Learned estimates of DFT results (not simulated directly).

Ga2NaRbH8 [R-3, #148] by ML-r2SCAN => distance to the next conduction band 0.7 eV
Ca4Sb2Se [R3, #146] by ML-r2SCAN => distance to the next conduction band 0.1 eV
Mg2SeF2 [I4/mmm] by ML-r2SCAN => distance to the next conduction band 1.9 eV
Ti2N2FCl [Pmm2, #25] by ML-r2SCAN+rVV10 => distance to the next conduction band 0.6 eV
Mg13Ca2Se15 [Fm-3m, #225] by ML-r2SCAN => distance to the next conduction band 0.2 eV
PrH3 [Pmmm] by ML-r2SCAN => distance to the next conduction band 1.5 eV
NbO5Sb [Cc, #9] by ML-r2SCAN => distance to the next conduction band 0.6 eV
Tl2TiO8P2 [Cc, #9] by ML-r2SCAN => distance to the next conduction band 0.0 eV
La7Rb7SiSe17 [R-3m, #166] by ML-r2SCAN+rVV10 => distance to the next conduction band 0.4 eV
Sr2OIF [Ima2, #46] by ML-r2SCAN+rVV10 => distance to the next conduction band 1.1 eV
HoSF [Pm, #6] by ML-r2SCAN => distance to the next conduction band 1.1 eV
MgCuGe3N5 [P21, #4] by ML-r2SCAN+rVV10 => distance to the next conduction band 1.4 eV